Rough figures, taken from calculations and perturbed at random

approximate HSE predicts that Mn migration by the interstitial mechanism in Si2N2O (Cmc21) (orthorhombic, charge 0, unpaired electrons: 3) (remark: In HSE06 the form with 5 unpaired electrons is 0.12 eV lower, and its own barrier is 0.47 eV) has a migration barrier (along [0 0 1]) of 0.82 eV.

approximate HSE predicts that Al(Hf)-Mg(Hf) in monoclinic HfO2 (remark: the host may rearrange around Al_Hf–Mg_Hf(-1)) has a binding energy (positive if they attract) (Al_Hf(-1) + Mg_Hf(0) → Al_Hf–Mg_Hf(-1)) of 1.27 eV.

approximate r²SCAN predicts that interstitial Cu diffusion in α-quartz GeO2 (singly positive) has a migration barrier (along [0 0 1]) of 0.12 eV.

approximate HSE predicts that N on O's site next to N on O's site in rutile SnO2 (P42/mnm) has a binding energy (positive if they attract) (between neutral defects) of 0.49 eV.

approximate HSE predicts that Mn on Ga's site next to Sn on Ga's site in wurtzite GaN (P63mc) has a transition level above valence band (+2/+1) of 0.43 eV.

approximate r²SCAN gives Ga migration by the interstitial mechanism in MoS2 (P63/mmc) (bulk 2H, charge +1) (remark: r2SCAN's barrier changed by -0.12 eV from the smaller supercell to the larger, so it may not be converged in the cell's size) a migration barrier (within the (0 0 1) plane) of 1.17 eV.

approximate HSE predicts that Hf(La)-Hf(La) in hexagonal La2O3 (P-3m1) has a binding energy (positive if they attract) (Hf_La(-1) + Hf_La(-1) → Hf_La–Hf_La(-2)) of 0.55 eV.

approximate HSE predicts that B(Al)-Zr(Al) in AlN has a binding energy (positive if they attract) (between neutral defects) of 0.62 eV.

approximate HSE predicts that Bi(Ge)-Ga(Ge) in Ge has a binding energy (positive if they attract) (Bi_Ge(+1) + Ga_Ge(-1) → Bi_Ge–Ga_Ge(0)) of 0.41 eV.

approximate HSE gives F(O)-F(O) in theta-Al2O3 a transition level above valence band (0/-1) of 6.28 eV.

approximate HSE gives S(C)-Si(C) in diamond (C) a binding energy (positive if they attract) (S_C(+1) + Si_C(0) → S_C–Si_C(+1)) of -0.2 eV.

approximate HSE predicts that C on N's site next to Si on N's site in beta-Si3N4 (P63/m) (remark: the host may rearrange around C_N–Si_N(+4); C_N–Si_N(+4) may not be converged) has a binding energy (positive if they attract) (C_N(+1) + Si_N(+2) + h⁺ → C_N–Si_N(+4)) of 0.65 eV.

approximate HSE gives Fe(Ga)-N(O) in beta-Ga2O3 (remark: the host may rearrange around Fe_Ga–N_O(+5); Fe_Ga–N_O(+5) may not be converged; the host may rearrange around Fe_Ga–N_O(+4); Fe_Ga–N_O(+4) may not be converged) a transition level above valence band (+5/+4) of 0.38 eV.

approximate HSE predicts that Li(Mg)-Sc(Mg) in MgO has a binding energy (positive if they attract) (Li_Mg(0) + Sc_Mg(+1) → Li_Mg–Sc_Mg(+1)) of 0.15 eV.

approximate HSE predicts that F on O's site next to a vacancy of Sc in cubic Sc2O3 (Ia-3) (remark: the host may rearrange around F_O–v_Sc(+1)) has a binding energy (positive if they attract) (F_O(+1) + v_Sc(0) → F_O–v_Sc(+1)) of 0.75 eV.

approximate r²SCAN predicts that P migration by the interstitial mechanism in HfZrO4 (Pc) (ordered ferroelectric, charge +5) (remark: r2SCAN's barrier changed by -0.33 eV from the smaller supercell to the larger, so it may not be converged in the cell's size) has a migration barrier (along [1 0 0]) of 1.61 eV.

approximate r²SCAN gives interstitial N diffusion in orthorhombic NiSi a migration barrier (along [1 0 0]) of 1.14 eV.

approximate HSE gives F(O)-Mg(Zr) in monoclinic O2Zr (remark: the host may rearrange around F_O–Mg_Zr(+1); the host may rearrange around Mg_Zr(+2)) a binding energy (positive if they attract) (Fermi level at the host's own trapped hole's level) of -0.39 eV.

approximate r²SCAN predicts that Ca migration by the interstitial mechanism in LaAlO3 (R-3c) (rhombohedral, charge +2) has a migration barrier (along [1 2 -1]) of 1.35 eV.

approximate HSE predicts that Ge(Si)-F(i) in α-quartz O2Si (P3221) (remark: Ge_Si–F_i can rearrange into a lower defect) has a transition level above valence band (0/-1) of 2.01 eV.

approximate HSE gives Sn(Si)-N(i) in Si a binding energy (positive if they attract) (Sn_Si(0) + N_i(0) → Sn_Si–N_i(0)) of 0.51 eV.

approximate r²SCAN predicts that migration of the Ca(In)–V(In) pair in InP (net charge -4) (remark: The guest and the vacancy have formal charges of one sign, so they may repel, and be kept together only by the definition) has a migration barrier (in all three dimensions) of 1.89 eV.

approximate HSE gives Hf(In)-N(O) in bixbyite In2O3 (remark: Hf_In–N_O(+3) has rearranged away from the named sites) a binding energy (positive if they attract) (Hf_In(+1) + N_O(+2) → Hf_In–N_O(+3)) of -0.61 eV.

approximate HSE gives C(B)-O(N) in cubic BN (F-43m) a binding energy (positive if they attract) (C_B(+1) + O_N(+1) → C_B–O_N(+2)) of -1.42 eV.

approximate r²SCAN predicts that Hf migration by the vacancy mechanism in TiO2 (I41/amd) (anatase, on Ti's site, paired with a vacancy of Ti, charge -4) (remark: The r2SCAN search in 216 sites also met a path whose top is at only about 2.3 eV) has a migration barrier (within the (1 0 -1) plane) of 2.72 eV.

approximate HSE predicts that O(C)-V(Si) in 3C-CSi (remark: v_Si can rearrange into a lower defect) has a binding energy (positive if they attract) (O_C(+2) + v_Si(-1) → O_C–v_Si(+1)) of 3.88 eV.

approximate r²SCAN gives migration of the F(O)–V(O) pair in rhombohedral LiO3Ta (triply positive) (remark: The guest and the vacancy have formal charges of one sign, so they may repel, and be kept together only by the definition) a migration barrier (in all three dimensions) of 1.06 eV.

approximate r²SCAN gives interstitial As diffusion in garnet Al5O12Y3 (singly negative) (remark: In r2SCAN a form with the displaced host atom further from the guest, or the host further rearranged, lies up to 0.4 eV below the lowest compact form; The lowest form's or the saddle's largest moves, in the smaller cell and then in HSE06, add up to over 0.8 Å, so HSE06's value is less sure) a migration barrier (in all three dimensions) of 0.61 eV.

approximate HSE gives interstitial N diffusion in bulk 2H-S2W (net charge 0, unpaired electrons: 1) a migration barrier (within the (0 0 1) plane) of 2.84 eV.

approximate HSE gives interstitial Mg diffusion in bixbyite O3Y2 (doubly positive) a migration barrier (in all three dimensions) of 1.05 eV.

approximate r²SCAN gives interstitial Mn diffusion in TeZn (doubly positive, unpaired electrons: 5) a migration barrier (in all three dimensions) of 0.53 eV.

approximate HSE predicts that Cd(Ga)-S(P) in GaP has a binding energy (positive if they attract) (Fermi level at the valence band's top) of 0.63 eV.